Output of a DFT surrogate for known or invented materials (not calculations)

Within ML-r2SCAN, La7ScIn8Pd8 (Cmme) is found to have a width of the energy range where the principal components of Re ε differ in sign of 0.000 eV.
Ag2Zn2Cu intermetallic (C2/c) was studied in ML-r2SCAN, where its width of the energy range where the principal components of Re ε differ in sign equals 0.000 eV.
Within ML-r2SCAN, Ca5Ir2Zn5 intermetallic (C2/m) is found to have a width of the energy range where the principal components of Re ε differ in sign of 0.000 eV.
the palladium tin phosphide Pd8SnP2 (C2/m) was studied in ML-r2SCAN, where its width of the energy range where the principal components of Re ε differ in sign equals 0.000 eV.
Ti2CrCo (P4/mmm) was studied in ML-r2SCAN, where its width of the energy range where the principal components of Re ε differ in sign equals 0.000 eV.
Within ML-r2SCAN, TmRh2B2N (I4/mmm) is found to have a width of the energy range where the principal components of Re ε differ in sign of 0.000 eV.
Within ML-r2SCAN, MgPt3Au (C2/c) is found to have a width of the energy range where the principal components of Re ε differ in sign of 0.000 eV.
NbRuGa intermetallic (P-62m) was studied in ML-r2SCAN, where its width of the energy range where the principal components of Re ε differ in sign equals 0.000 eV.
Within ML-r2SCAN, the barium copper gold arsenide BaCu5AuAs2 (P4/mmm) is found to have a width of the energy range where the principal components of Re ε differ in sign of 0.000 eV.
the terbium copper germanide Tb2CuGe6 (Amm2) was studied in ML-r2SCAN, where its width of the energy range where the principal components of Re ε differ in sign equals 0.000 eV.
ZrPtV3Sn2 (P63/mmc) was studied in ML-r2SCAN, where its width of the energy range where the principal components of Re ε differ in sign equals 0.000 eV.
Within ML-r2SCAN, Er3Th2Ti3Mn2Si6 (P4/mmm) is found to have a width of the energy range where the principal components of Re ε differ in sign of 0.000 eV.